Rough figures, taken from calculations and perturbed at random.

Note on amorphous Ta0.6Ti0.4O2.3 on GaAs (remark: a learned potential made the glass; this method failed its lab check): valence band offset (hole barrier) with approximate r2SCAN with hybrid band edges is about 3.36 eV.
The value we adopt for the approximate r2SCAN with HSE06 band edges Schottky barrier height for holes of Ti2AlC on GaSb(110) (remark: this method failed a lab check: a barrier's change between two contacts on one III–V crystal; this method failed a lab check: a barrier's change between two nitrides or other such compounds on Si or Ge) is about 0.44 eV.
Modelling Ni5Ga3 on Si(001) (remark: this method failed its lab check) with approximate r2SCAN with HSE06 band edges, one finds that the Schottky barrier height for holes is about 1.1 eV.
At the approximate r2SCAN with HSE06 band edges level, the Schottky barrier height for holes for the YGe/Si (100) interface is 1.0 eV.
The approximate r2SCAN with HSE06 band edges Schottky barrier height for holes for the Os/ZnO (0001) interface (remark: this method failed its lab check) is about 1.42 eV.
Within approximate r2SCAN with HSE06 band edges, the Schottky barrier height for holes for the CoGa/Ge (111) interface (remark: this method failed its lab check) comes to -0.2 eV.
For reference, the approximate r2SCAN+rVV10 with HSE06 band edges Schottky barrier height for holes for TiSi2 (010) (Cmcm)/Ge4As2Te7 (0001) (R-3m) (remark: this method failed a lab check: a barrier's change between two metals on one substrate) is about 0.00 eV.
